# Approximate values from a learned model for possibly hypothetical materials (not simulated directly)

Calculations on Zn0.5625Cd0.4375S0.75Te0.25/Si0.8125Ge0.1875 on Si(001) with ML-HSE06 + spin-orbit coupling (remark: this method failed a lab check) yield an electron barrier from the first layer into the second of 0.0 eV.
With ML-HSE06 + spin-orbit coupling, we obtain for the InxGa1−xAs (x = 0.8125)/In0.875Ga0.125As0.5P0.5 heterojunction, coherently strained to (001)-oriented InP (remark: this method failed a lab check) an electron barrier from the first layer into the second of 0.2 eV.
With ML-HSE06 + spin-orbit coupling, we obtain for Al0.75Ga0.25P/GaP0.375Sb0.625 on GaAs(001) (remark: this method failed a lab check) an electron barrier from the first layer into the second of 0.5 eV.
With ML-HSE06 + spin-orbit coupling, we obtain for the InxGa1−xAs (x = 0.1875)/Si0.40625Ge0.53125Sn0.0625 heterojunction, coherently strained to (001)-oriented Si0.0625Ge0.9375 (remark: this method failed a lab check) an electron barrier from the first layer into the second of 0.1 eV.
With ML-HSE06 + spin-orbit coupling, we obtain for the Si1−xGex (x = 0.90625)/Si heterojunction, coherently strained to (001)-oriented Si0.5Ge0.5 (remark: this method failed a lab check) an electron barrier from the first layer into the second of -0.7 eV.
Calculations on the InxAl1−xSb (x = 0.0625)/In0.25Al0.75As0.75Sb0.25 heterojunction, coherently strained to (001)-oriented InP0.9375Sb0.0625 with ML-HSE06 + spin-orbit coupling (remark: this method failed a lab check) yield an electron barrier from the first layer into the second of -0.1 eV.
With ML-HSE06 + spin-orbit coupling, we obtain for the CdSe/AlAs heterojunction, coherently strained to (110)-oriented InAs0.9375Sb0.0625 (remark: this method failed a lab check) an electron barrier from the first layer into the second of 0.7 eV.
Calculations on In0.6875Al0.0625Ga0.25As0.6875P0.3125/GaAs0.0625Sb0.9375 on GaSb(001) with ML-HSE06 + spin-orbit coupling (remark: this method failed a lab check) yield an electron barrier from the first layer into the second of 0.6 eV.
With ML-HSE06 + spin-orbit coupling, we obtain for the GaSb/InxAl1−xSb (x = 0.4375) heterojunction, coherently strained to (001)-oriented In0.25Al0.75Sb (remark: this method failed a lab check) an electron barrier from the first layer into the second of 0.6 eV.
With ML-HSE06 + spin-orbit coupling, we obtain for the InxGa1−xAs (x = 0.3125)/CdxMg1−xS (x = 0.8125) heterojunction, coherently strained to (001)-oriented AlP (remark: this method failed a lab check) an electron barrier from the first layer into the second of -0.2 eV.
With ML-HSE06 + spin-orbit coupling, we obtain for the Si1−xGex (x = 0.84375)/Si1−xGex (x = 0.4375) heterojunction, coherently strained to (001)-oriented Si (remark: this method failed a lab check) an electron barrier from the first layer into the second of -0.2 eV.
With ML-HSE06 + spin-orbit coupling, we obtain for the In0.125Al0.5625Ga0.3125As/AlxGa1−xAs (x = 0.3125) heterojunction, coherently strained to (110)-oriented GaAs (remark: this method failed a lab check) an electron barrier from the first layer into the second of 0.0 eV.
With ML-HSE06 + spin-orbit coupling, we obtain for the Al0.625Ga0.375P0.375Sb0.625/HgxMg1−xSe (x = 0.6875) heterojunction, coherently strained to (001)-oriented ZnTe (remark: this method failed a lab check) an electron barrier from the first layer into the second of -1.1 eV.
Calculations on the Hg0.6875Zn0.3125S0.0625Te0.9375/MgTe heterojunction, coherently strained to (110)-oriented CdTe with ML-HSE06 + spin-orbit coupling (remark: this method failed a lab check) yield an electron barrier from the first layer into the second of 1.7 eV.
With ML-HSE06 + spin-orbit coupling, we obtain for the In0.0625Al0.625Ga0.3125As/In0.5Ga0.5As0.75P0.25 heterojunction, coherently strained to (110)-oriented GaAs (remark: this method failed a lab check) an electron barrier from the first layer into the second of -0.4 eV.
Calculations on GaSb/GaAs0.0625Sb0.9375 on InP(001) with ML-HSE06 + spin-orbit coupling (remark: this method failed a lab check) yield an electron barrier from the first layer into the second of 0.0 eV.